| crystal | symmetry | case | theory | remark | result |
|---|---|---|---|---|---|
| TiTaN | Pnma, No. 62 | - | ML-r²SCAN | - | intraband plasma frequency 3.2 eV |
| SiO2 | C2/c, No. 15 | O-site N (N(O)) | ML-HSE | further charges may be stable | (−/0) level relative to the valence band maximum 3.6 eV |
| Lu2Au3Co5 | R-3m, No. 166 | - | ML-r²SCAN | - | electron-phonon resistivity at 300 K 35 μΩ·cm |
| Al4SiO8 | C2/m, No. 12 | Al-site Ti (Ti(Al)) | ML-HSE | further charges may be stable | (0/+) level relative to the valence band maximum 3.3 eV |
| amorphous Te45Cu8Se47 | - | - | ML-r²SCAN | a learned potential made the glass | low-frequency dielectric constant 25 |
| CsGa2TaO6 | R-3, No. 148 | (10-14) surface plane | ML-r²SCAN | - | ionization potential (IP) 6.1 eV |
| 1:2 ordered perovskite Ba3MgTa2O9 | - | (0001) surface plane | ML-r²SCAN | - | ionization potential (IP) 4.0 eV |
| Co14Si2Ge2Au3 | Cmm2, No. 35 | - | ML-r²SCAN | - | intraband plasma frequency 3.6 eV |
| amorphous Sb33La10Te57 | - | - | ML-r2SCAN+rVV10 | a learned potential made the glass | per-atom formation energy -0.2 eV per atom |
| ZnP4O10·4H2O | P-1, No. 2 | (010) surface plane, from the bulk band edges | ML-r2SCAN+U | - | ionization potential (IP) 8.2 eV |
| Pt4AlGa3 | Cm | (31-1) surface | ML-r²SCAN | - | surface energy 1.3 J/m2 |
| interface of β-Al0.75In0.25GaO3 with β-Al1.5In0.5O3 on β-Al1.25Ga0.75O3(−201) | - | - | an ML model of a dielectric-dependent hybrid + SOC | this method failed a lab check | ΔEc (β-Al1.5In0.5O3 relative to β-Al0.75In0.25GaO3) 0.4 eV |
| TiTe5 | Cmcm, No. 63 | - | ML-r2SCAN+rVV10 | - | modulus of elasticity in shear 13 GPa |
| Th5AsSe4 | Immm | - | ML-r2SCAN+rVV10 | - | bulk elastic modulus 107 GPa |
| P4/nmm SnO(001) on P-4m2 InGaAs2(001) [zincblende (100)], fit 2 | - | - | ML-r2SCAN+rVV10 | this method failed a lab check | ideal work of separation 0.4 J/m2 |
| Ag2BeSnSe4 | I-4 | Al on Be's site, in the growth that favours it most | ML-r2SCAN+rVV10 with HSE06 band edges | further charges may be stable | formation energy ΔEf with the Fermi level at the center of the bandgap 0.2 eV |